These calculated values have been blurred a little, so none is exact.

The approximate r2SCAN with HSE06 band edges p-type SBH for ZrO2 with a largely disordered AlBa metal gate, with 4.5 interfacial O atoms per nm² (remark: a learned potential made the glass; doubtful) is 4.6 eV.
If approximate r2SCAN with HSE06 band edges is used for ScSi on Si(111), with segregated Er (remark: this method failed its lab check; 4f levels left out), the resulting p-type SBH is 0.62 eV.
The approximate r2SCAN+rVV10 with HSE06 band edges number for the p-type SBH of a hexagonal TaSi2(0001) contact to trigonal HfS2(0001) (remark: this method failed a lab check: a barrier's change between two metals on one substrate) is about 1.36 eV.
In this work, the hole barrier height for the Hf0.6Be0.4O1.6–4H-SiC interface (remark: a learned potential made the glass) at the approximate r2SCAN with hybrid band edges level is about 2.6 eV.
Q: What is the approximate r2SCAN+rVV10 with HSE06 band edges p-type SBH for a monoclinic NbSe3(001) contact to monoclinic AlGa3N4(010) [wurtzite (11-20)] (remark: this method failed a lab check: a barrier's change between two metals on one substrate)? A: 2.00 eV.
For a tetragonal TaO2(110) contact to rhombohedral KSmS2(0001) (remark: this method failed a lab check: a barrier's change between two metals on one substrate; 4f levels left out), approximate r2SCAN+rVV10 with HSE06 band edges gives the p-type SBH as 0.12 eV.
Next is InP(110) covered by Mo3P (remark: this method failed its lab check), where approximate r2SCAN with HSE06 band edges puts the p-type SBH at about 0.7 eV.
For GaN(000-1) covered by TaNi2 (remark: this method failed its lab check), approximate r2SCAN with HSE06 band edges gives the p-type SBH as 2.6 eV.
With exchange and correlation described by approximate r2SCAN with HSE06 band edges, the p-type SBH for HfO2 with a largely disordered LuTi metal gate, with 2 interfacial O atoms per nm² (remark: a learned potential made the glass; doubtful) is 4.0 eV.
If approximate r2SCAN with HSE06 band edges is used for ZnSe(110) covered by TiSi2 (remark: this method failed a lab check: a barrier's change between two contacts on one III–V crystal; this method failed a lab check: a barrier's change between two nitrides or other such compounds on Si or Ge), the resulting p-type SBH is 1.26 eV.
The short answer is that the approximate r2SCAN with HSE06 band edges p-type SBH for Si(100) covered by Pd2B (remark: this method failed its lab check) is about 0.8 eV.
For AlGaN2(10-10) covered by Y (remark: this method failed its lab check), the approximate r2SCAN with HSE06 band edges p-type SBH is 3.39 eV.
Within the approximate r2SCAN with hybrid band edges approximation, the hole barrier height for the BeSiO3–GaN interface (remark: a learned potential made the glass) takes the value 1.24 eV.
